Note: every value here is a machine-learned estimate of the named method's result; none was calculated or measured. Some random noise has been added.

Here the best-site segregation energy (interface minus semiconductor interior) for the Pd_i defect where YCu2 meets SiGe(001) (remark: an idealized interface) is given by ML-predicted DFT (r2SCAN) as -2.7 eV.
The interface segregation energy (lowest-energy interface site minus semiconductor bulk site) for nitrogen at a site normally held by Si sitting between the Cr3Si film and the SiGe(001) surface (remark: an idealized interface), according to ML-predicted DFT (r2SCAN), is -3.1 eV.
The ML-predicted DFT (r2SCAN) functional places the segregation energy per dopant atom for a single zinc interstitial at the interface of Nb0.9Ti0.1O2.45 on SiGe(001) (remark: an idealized interface; a learned potential made the glass) at -2.3 eV.
Property: energy of segregation (dopant at the optimal interface site minus dopant in the semiconductor); system: zinc at an interstitial site at the plane of contact between Lu and Si(110) (remark: an idealized interface); ML-predicted DFT (r2SCAN) value: -2.6 eV.
For one scandium atom in an interstitial position where Ca meets Si(111) (remark: an idealized interface), we find the ML-predicted DFT (r2SCAN) best-site segregation energy (interface minus semiconductor interior) to be -1.9 eV.
The entry for nitrogen on a host lattice site placed at the Pt-on-Ge(001) interface (remark: an idealized interface) records the ML-predicted DFT (r2SCAN) segregation energy (energy change on moving the dopant from inside the semiconductor to its most stable interface site) as -1.7 eV.
The ML-predicted DFT (r2SCAN) number for the energy of segregation (dopant at the optimal interface site minus dopant in the semiconductor) of an interstitial niobium atom at the plane of contact between Ti5Si3 and Ge(110) (remark: an idealized interface) is -4.1 eV.
